Compound; Symmetry; Functional; Energy width ΔE of the hyperbolic window [eV]
As12 Au3 Nb17 Y6 Zr1; Imm2, #44; ML-r²SCAN; 0.00
FeIr2Al3; P4/mmm; ML-r²SCAN; 0.00
Ca4Si8NiSnIr3Rh3; C2/m; ML-r²SCAN; 0.00
La4V5Ga; R-3m; ML-r²SCAN; 0.00
Hf2 Ir1; I4/mmm, #139; ML-r²SCAN; 0.00
Ga7 La3 Pd4; C2/m, #12; ML-r²SCAN; 0.00
Ca3LaSn12; P4/mmm; ML-r²SCAN; 0.00
Ca6 In1 Zn1; I4/mmm, #139; ML-r²SCAN; 0.00
C1 Pd2 Rh4 Th2; I4/mmm, #139; ML-r²SCAN; 0.00
Ba2AuIn4Ge3; P-4m2; ML-r²SCAN; 0.00
Dy3 Sb10 Sc3 Y2 Yb2; Pnma, #62; ML-r²SCAN; 0.00
Al2 Au1 Cu6; P31m, #157; ML-r²SCAN; 0.00